At the ML-r²SCAN level, orthorhombic Ag7NiF12 (Ccce) shows a bulk modulus B_0 of 63 GPa.
At the ML-r²SCAN level, trigonal KMg3Ga8 (P3m1) shows a bulk modulus B_0 of 50.6 GPa.
According to ML-r2SCAN+rVV10, monoclinic TiSnWO7 (P2_1/m) has a bulk modulus B_0 of 110 GPa.
According to ML-r2SCAN+rVV10, tetragonal Pt2CO6 (P4_2/mnm) has a bulk modulus B_0 of 244 GPa.
At the ML-r²SCAN level, NaOH (P4/nmm) shows a bulk modulus B_0 of 32.7 GPa.
At the ML-r²SCAN level, hexagonal TaRhZn (P6_3/mmc) shows a bulk modulus B_0 of 209 GPa.
At the ML-r2SCAN+U level, rhombohedral Zn4MnO5 (R3m) shows a bulk modulus B_0 of 142 GPa.
At the ML-r²SCAN level, tetragonal Y2CoCuTe (P4/mmm) shows a bulk modulus B_0 of 76 GPa.
According to ML-r²SCAN, monoclinic RbTlClF6 (P2_1/c) has a bulk modulus B_0 of 19.2 GPa.
According to ML-r²SCAN, tetragonal MgPd5Au2 (I4/mmm) has a bulk modulus B_0 of 159 GPa.
According to ML-r²SCAN, monoclinic ordered FeGa1.5Al2.5 (Cm) has a bulk modulus B_0 of 103 GPa.
At the ML-r2SCAN+rVV10 level, tetragonal Ca9Se4S4Cl2 (P4/mmm) shows a bulk modulus B_0 of 51.7 GPa.